Estimates only: a machine-learned model predicted what each named method would give, and no value below is a calculation or measurement. Some random noise has been added.

Our ML-predicted HSE06 estimate of the defect-pair binding energy (all species neutral, positive for attraction) for interstitial Cl next to the Au_i defect in HfSiO4 is about 1.98 eV.
The table lists the ML-predicted r2SCAN separation energy per unit area (after relaxation, impurity kept on the side that minimizes the energy) for the Ir(001)/TiO2-ended cubic perovskite-type BaTiO3(001) stack with 1.4e15 H atoms per square centimetre between the layers (remark: not checked against measurements) as about 0.1 J/m².
Turning to the nearest-neighbour pair of the C_i defect and a single vanadium interstitial in SiC (P63mc) (remark: all defects neutral), the ML-predicted HSE06 pairwise binding energy amounts to 2.1 eV.
Checked the ML-predicted r2SCAN+rVV10 work of separation for a layer of Sb(0001) on a substrate of Nb-ended aluminium diboride-type NbB2(0001) with an amount of N equivalent to 1.43 ML sandwiched between them (remark: this method has passed no lab check, and failed one on pairs that react) and got 0.58 J/m².
Based on ML-predicted r2SCAN, the segregation energy (final minus initial energy as the dopant leaves the semiconductor interior for the best interface site) for the Nb_i defect in the interfacial region of Sc/Ge(111) (remark: an idealized interface) is estimated at -3.3 eV.
This section concerns Sc at an interstitial site and the Cr_i defect on neighbouring sites in θ-Al2O3, whose binding energy (separated minus paired, all defects neutral) in ML-predicted HSE06 is 0.9 eV.
If you need the pair binding energy (neutral charge states, negative if unbound) for the nearest-neighbour pair of substitutional Na on the Mo site and Ru occupying one Mo site in bulk 2H-MoS2, ML-predicted HSE06 gives about 0.9 eV.
For the binding energy (drop in energy from two distant neutral defects to one neutral pair) of the first-neighbour pair formed by a single Mn atom replacing Ge and interstitial Nb in SiGe, ordered as zinc blende (the real alloy is random), ML-predicted HSE06 yields 2.3 eV.
For interstitial S and the Mn interstitial in adjacent positions in the rutile GeO2 lattice, the complex binding energy (sum of the two neutral formation energies minus that of the neutral pair) expected from ML-predicted HSE06 is 2.2 eV.
Applied to the Mo(110)/La2O3(0001) (A-type sesquioxide structure) interface with 11.2 atoms of H per square nanometre (remark: not checked against measurements), ML-predicted r2SCAN gives the work of separation after relaxation as about 0.6 J/m2.
The short answer is that the ML-predicted r2SCAN segregation energy (best interface site versus semiconductor bulk, negative values favour pile-up) for Nb at an interstitial site placed at the HfSi-on-SiGe(110) interface (remark: an idealized interface) is -2.4 eV.
If ML-predicted HSE06 is used for a complex of the F_i defect and an interstitial H atom at nearest-neighbour separation in fluorite CaF2, the resulting binding energy (cost of moving the two defects far apart, all species neutral) is 5.91 eV.
The table lists the ML-predicted HSE06 total binding energy (neutral cluster relative to all its separate neutral parts, positive if bound) for a vacancy decorated with four Mg on adjacent substitutional sites in silicon as 5.97 eV.
The table lists the ML-predicted r2SCAN+rVV10 relaxed work of separation for the CuPd(110)/tugarinovite-type WO2(100) interface with a sheet density of 2.7e14 Cl atoms per cm² (remark: this method has passed no lab check, and failed one on pairs that react) as about 0.66 J/m².
